ML estimates for possibly hypothetical materials (not first-principles results)

BiAgOS in P4/nmm, (100) surface, from the bulk band edges by ML-HSE06 → IP 5.14 eV
Ta–Se–S glass (41 at.% Ta, 45 at.% Se and 14 at.% S) by ML-r2SCAN with HSE06's shift (remark: a learned potential made the glass; this method failed a lab check) → predicted E_Tauc 2.24 eV
ThCo2Sn2 in P4/nmm, (112) surface by ML-RPBE → Ead of C using RPBE 2.07 eV
CaGd7B15O34 in P-1 by ML-r2SCAN+rVV10 → predicted band gap 4.53 eV
monoclinic ZnAlH2BrO3(010) surface in Cm, #8 by ML-r2SCAN+rVV10 → IP 6.77 eV
lanthanum oxychloride (001)/barium(110) interface by ML-r2SCAN+rVV10 with HSE06 band edges → ΦBn 0.40 eV
trigonal USc2O6(10-11) surface in P-31m, #162 by ML-RPBE → Ead of H using RPBE -0.43 eV
HfNbPd6 in P63/mmc by ML-r²SCAN → predicted band gap 0.00 eV
Ge–P–Te glass (46 at.% Ge, 33 at.% P and 21 at.% Te) by ML-r2SCAN+rVV10 (remark: a learned potential made the glass) → energy of formation 0.13 eV atom⁻¹
rhombohedral Pd4AgZn6Hf6Ca4 in R-3m, #166 by ML-r²SCAN → ωp 2.38 eV
Hf6Sc3Ge2Bi2B in P21/m by ML-r²SCAN → ωp 2.05 eV
Ag5SbSe4 in Immm by ML-r²SCAN → incompressibility 61 GPa
tetragonal Al2Ca6BF in I-4, #82 by ML-r²SCAN → ωp 2.04 eV
Nb3Pt on AlGaN2(000-1) by ML-r²SCAN → interface energy per unit area 0.77 J/m²
BiYO3/BaTi0.25Ge0.75O3 on K0.5Na0.5TaO3(001) by an ML model of a dielectric-dependent hybrid + spin-orbit coupling (remark: this method failed a lab check) → barrier height for holes going from BiYO3 to BaTi0.25Ge0.75O3 1.16 eV
tetragonal InCaN(111) surface in P4/nmm, #129 by ML-r²SCAN → E_vac − EF 3.57 eV
BaSrBr4 in P2/m, (001) surface by ML-r2SCAN+rVV10 → IP 7.35 eV
orthorhombic GaSc3S6 in Cmc21, #36 by ML-r²SCAN (remark: without LO-TO splitting) → highest phonon wavenumber at q = 0 (without LO–TO splitting) 399 cm-1
hexagonal MoCuC2(11-20) surface in P63/mmc, #194 by ML-r²SCAN → surface energy per unit area 1.79 J/m²
Tm on c-BN(001) by ML-r2SCAN with HSE06 band edges (remark: this method failed a lab check; 4f levels left out) → ΦBn 3.44 eV
tetragonal Rh2Tl2PtNi3Ba2 in P-4m2, #115 by ML-r²SCAN → formation enthalpy -0.17 eV atom⁻¹
monolayer phosphorene on CoSi2(111) by ML-r2SCAN+rVV10 with HSE06 band edges (remark: this method failed a lab check) → ΦBn 0.56 eV
orthorhombic W17RuS36 in Amm2, #38 by ML-HSE06+D3 → predicted band gap 0.77 eV
tetragonal Sr2SbAg3In4 in P-4m2, #115 by ML-r²SCAN → ωp 4.30 eV
hexagonal Hf in P63/mmc, #194, dilute limit of Zn doping by ML-r²SCAN → solution energy E_sol (elemental solute reference) 0.03 eV
monoclinic HfAlF7 in P21/c, #14, at 300 kelvin by ML-r2SCAN+rVV10 → kL (no isotope scattering) 3.9 W m⁻¹ K⁻¹
a-ScYO3/1L-MoS2 interface by ML-r2SCAN with hybrid band edges (remark: a learned potential made the glass; this method failed a lab check) → ΔEc (ScYO3 relative to MoS2) 3.32 eV
rhombohedral Sn2Ni3Te2 in R-3m, #166 by ML-PBEsol + spin-orbit coupling → bulk resistivity at room temperature 29.3 uOhm cm
tetragonal AlGaAs2(112) [zincblende (110)] with a MgCu2-type YNi2(111) overlayer by ML-r2SCAN+rVV10 with HSE06 band edges (remark: this method failed a lab check) → ΦBn 0.83 eV
perovskite GaErO3, migration of the oxygen vacancy, ion charge: -2, path: the easiest by ML-HSE06 on a learned potential's paths → diffusion barrier 0.58 eV
orthorhombic La3Zn2Sb3O14 in Pnnm, #58 by ML-HSE06 → ε∞ 3.87
tetragonal InMo2Sc2(111) surface in P4/mbm, #127 by ML-r²SCAN → E_vac − EF 3.70 eV